Surrogate-model predictions for known or invented materials (not calculations):

an ML model of a dielectric-dependent hybrid + spin-orbit coupling run on KTa0.5Sb0.5O3/KNbO3 heterojunction on a (001) K0.5Na0.5NbO3 substrate (remark: this method failed a lab check) finished: valence band offset Ev(KTa0.5Sb0.5O3) − Ev(KNbO3) = -0.54 eV
an ML model of a dielectric-dependent hybrid + spin-orbit coupling run on NaSbO3/Ba0.5Sr0.5TiO3 heterojunction on a (001) Y0.5Bi0.5Al0.25Sc0.75O3 substrate (remark: this method failed a lab check) finished: valence band offset Ev(NaSbO3) − Ev(Ba0.5Sr0.5TiO3) = -1.03 eV
an ML model of a dielectric-dependent hybrid + spin-orbit coupling run on AgNbO3/LaYO3 heterojunction on a (001) BaZr0.5Sn0.5O3 substrate (remark: this method failed a lab check) finished: valence band offset Ev(AgNbO3) − Ev(LaYO3) = 0.84 eV
an ML model of a dielectric-dependent hybrid + spin-orbit coupling run on CaSnO3/CaZr0.75Ti0.25O3 on SrZr0.5Ti0.5O3(001) (remark: this method failed a lab check) finished: valence band offset Ev(CaSnO3) − Ev(CaZr0.75Ti0.25O3) = -0.45 eV
an ML model of a dielectric-dependent hybrid + spin-orbit coupling run on β-Al1.25Ga0.75O3/β-Al0.5In0.25Ga1.25O3 on β-In0.25Ga1.75O3(−201) (remark: this method failed a lab check) finished: valence band offset Ev(β-Al1.25Ga0.75O3) − Ev(β-Al0.5In0.25Ga1.25O3) = -0.35 eV
an ML model of a dielectric-dependent hybrid + spin-orbit coupling run on β-Al0.5In0.25Ga1.25O3/β-Al0.5In0.5GaO3 heterojunction on a (010) β-Al0.5Ga1.5O3 substrate (remark: this method failed a lab check) finished: valence band offset Ev(β-Al0.5In0.25Ga1.25O3) − Ev(β-Al0.5In0.5GaO3) = -0.13 eV
an ML model of a dielectric-dependent hybrid + spin-orbit coupling run on KTa0.5Sb0.5O3/LaAlO3 heterojunction on a (001) SrTiO3 substrate (remark: this method failed a lab check) finished: valence band offset Ev(KTa0.5Sb0.5O3) − Ev(LaAlO3) = -0.60 eV
an ML model of a dielectric-dependent hybrid + spin-orbit coupling run on BaHf0.75Ti0.25O3/PbZrO3 heterojunction on a (001) GdScO3 substrate (remark: this method failed a lab check) finished: valence band offset Ev(BaHf0.75Ti0.25O3) − Ev(PbZrO3) = -1.06 eV
an ML model of a dielectric-dependent hybrid + spin-orbit coupling run on β-AlGaO3/β-Al1.5In0.5O3 heterojunction on a (010) β-Al0.75In0.5Ga0.75O3 substrate (remark: this method failed a lab check) finished: valence band offset Ev(β-AlGaO3) − Ev(β-Al1.5In0.5O3) = 0.27 eV
an ML model of a dielectric-dependent hybrid + spin-orbit coupling run on SrSnO3/CaHfO3 heterojunction on a (001) PbSnO3 substrate (remark: this method failed a lab check) finished: valence band offset Ev(SrSnO3) − Ev(CaHfO3) = -0.25 eV
an ML model of a dielectric-dependent hybrid + spin-orbit coupling run on PbHfO3/K0.5Ag0.5SbO3 heterojunction on a (001) BaHf0.75Sn0.25O3 substrate (remark: this method failed a lab check) finished: valence band offset Ev(PbHfO3) − Ev(K0.5Ag0.5SbO3) = 0.26 eV
an ML model of a dielectric-dependent hybrid + spin-orbit coupling run on K0.5Ag0.5TaO3/SrHfO3 heterojunction on a (001) Ba0.5Ca0.5TiO3 substrate (remark: this method failed a lab check) finished: valence band offset Ev(K0.5Ag0.5TaO3) − Ev(SrHfO3) = 0.57 eV
an ML model of a dielectric-dependent hybrid + spin-orbit coupling run on Sr0.5Pb0.5Sn0.75Ti0.25O3/Sr0.5Ca0.5GeO3 heterojunction on a (001) Ba0.5Pb0.5Zr0.5Ge0.5O3 substrate (remark: this method failed a lab check) finished: valence band offset Ev(Sr0.5Pb0.5Sn0.75Ti0.25O3) − Ev(Sr0.5Ca0.5GeO3) = 0.60 eV
an ML model of a dielectric-dependent hybrid + spin-orbit coupling run on La0.5Bi0.5Sc0.5Y0.5O3/KTaO3 heterojunction on a (001) SrHfO3 substrate (remark: this method failed a lab check) finished: valence band offset Ev(La0.5Bi0.5Sc0.5Y0.5O3) − Ev(KTaO3) = 0.64 eV
an ML model of a dielectric-dependent hybrid + spin-orbit coupling run on LaScO3/BaSnO3 heterojunction on a (001) LaIn0.5Lu0.5O3 substrate (remark: this method failed a lab check) finished: valence band offset Ev(LaScO3) − Ev(BaSnO3) = 0.46 eV
an ML model of a dielectric-dependent hybrid + spin-orbit coupling run on Y0.5Bi0.5ScO3/CaZrO3 on BaHf0.5Sn0.5O3(001) (remark: this method failed a lab check) finished: valence band offset Ev(Y0.5Bi0.5ScO3) − Ev(CaZrO3) = 1.10 eV
an ML model of a dielectric-dependent hybrid + spin-orbit coupling run on YGa0.75Sc0.25O3/LaAl0.75Ga0.25O3 heterojunction on a (001) YGa0.75Sc0.25O3 substrate (remark: this method failed a lab check) finished: valence band offset Ev(YGa0.75Sc0.25O3) − Ev(LaAl0.75Ga0.25O3) = -0.16 eV
an ML model of a dielectric-dependent hybrid + spin-orbit coupling run on Ca0.5Pb0.5Sn0.75Ti0.25O3/PbTi0.25Ge0.75O3 heterojunction on a (001) La0.5Bi0.5ScO3 substrate (remark: this method failed a lab check) finished: valence band offset Ev(Ca0.5Pb0.5Sn0.75Ti0.25O3) − Ev(PbTi0.25Ge0.75O3) = -0.10 eV
an ML model of a dielectric-dependent hybrid + spin-orbit coupling run on KTaO3/PbSn0.5Ti0.5O3 on SrTiO3(001) (remark: this method failed a lab check) finished: valence band offset Ev(KTaO3) − Ev(PbSn0.5Ti0.5O3) = -1.08 eV
an ML model of a dielectric-dependent hybrid + spin-orbit coupling run on β-Al1.25Ga0.75O3/β-Al1.25In0.25Ga0.5O3 heterojunction on a (001) β-Al0.75Ga1.25O3 substrate (remark: this method failed a lab check) finished: valence band offset Ev(β-Al1.25Ga0.75O3) − Ev(β-Al1.25In0.25Ga0.5O3) = -0.04 eV
an ML model of a dielectric-dependent hybrid + spin-orbit coupling run on KTaO3/Ba0.5Sr0.5Hf0.25Ti0.75O3 heterojunction on a (001) SrTiO3 substrate (remark: this method failed a lab check) finished: valence band offset Ev(KTaO3) − Ev(Ba0.5Sr0.5Hf0.25Ti0.75O3) = -0.33 eV
an ML model of a dielectric-dependent hybrid + spin-orbit coupling run on Ba0.5Ca0.5TiO3/SrTiO3 heterojunction on a (001) KNbO3 substrate (remark: this method failed a lab check) finished: valence band offset Ev(Ba0.5Ca0.5TiO3) − Ev(SrTiO3) = -0.08 eV
an ML model of a dielectric-dependent hybrid + spin-orbit coupling run on LaAl0.75Y0.25O3/LaAlO3 on GdScO3(001) (remark: this method failed a lab check) finished: valence band offset Ev(LaAl0.75Y0.25O3) − Ev(LaAlO3) = -0.08 eV
an ML model of a dielectric-dependent hybrid + spin-orbit coupling run on Ba0.5Ca0.5Zr0.25Sn0.75O3/Ba0.5Pb0.5HfO3 heterojunction on a (001) PbSnO3 substrate (remark: this method failed a lab check) finished: valence band offset Ev(Ba0.5Ca0.5Zr0.25Sn0.75O3) − Ev(Ba0.5Pb0.5HfO3) = -1.14 eV